Estimated by a model fitted to DFT

Im-3m Mo(110) on an Immm V3B4(001) substrate / surrogate r2SCAN+rVV10 / work of separation 5.13 J/m²
Pm-3m AuZn(110) on Immm CsO(011) / surrogate r2SCAN+rVV10 (remark: this method failed a lab check: work of separation) / work of separation 0.51 J/m²
P6_3/mmc Pt2Si3(0001) on a P2_1/m Nb2Se3(10-1) substrate / surrogate r2SCAN+rVV10 / work of separation 0.89 J/m²
I4/mmm BaO2(001) on an I-42d ZnGeP2(100) substrate / surrogate r2SCAN+rVV10 / work of separation 1.93 J/m²
Pm-3m KTaO3(110) on Pnnm CaCl2(100) / surrogate r2SCAN+rVV10 / work of separation 0.64 J/m²
C2/m TaSb2(001) on Pnma BaI2(001) / surrogate r2SCAN+rVV10 (remark: this method failed a lab check: work of separation) / work of separation 0.81 J/m²
Pnma LaYO3(001) on a Pnma LaLuO3(001) substrate / surrogate r2SCAN+rVV10 / work of separation 2.77 J/m²
SrMoO4(112) (scheelite structure)–Be(0001) interface / surrogate r2SCAN+rVV10 (remark: this method failed a lab check: a work of adhesion's change between two substrates) / work of separation 0.8 J/m²
P6_3/mmc Mg(0001) on a Pm-3m Fe4N(100) substrate / surrogate r2SCAN+rVV10 / work of separation 2.48 J/m²
Cr(110) on TiC(001) (rock salt structure) / surrogate r2SCAN+rVV10 (remark: this method has passed no lab check, and failed one on pairs that react) / work of separation 3.48 J/m²
Pm-3m LaCd(110) on Pm-3m VRh3(100) / surrogate r2SCAN+rVV10 / work of separation 3.51 J/m²
P4_2/mnm IrO2(101) on a P6/mmm ThIr5(0001) substrate / surrogate r2SCAN+rVV10 / work of separation 4.13 J/m²